Surrogate-model predictions

α-Al2O3 (space group R-3c), Sc on Al's site next to interstitial H by estimated HSE06 (remark: shallow levels aren't counted) => transition level ε(+/−) measured from the VBM 5.21 eV
m-ZrO$_2$, defect pair of La on the Zr site and interstitial O (La$_{Zr}$–O$_{i}$) by ML-predicted HSE06 (remark: shallow levels aren't counted) => transition level ε(+/−) measured from the VBM 1.29 eV